Surrogate-model predictions

Calculations on Pm-3m RuAl(100) on P63/mmc Cr2AlC(10-10) with ML-r²SCAN+rVV10 yield a separation work of 3.64 J/m².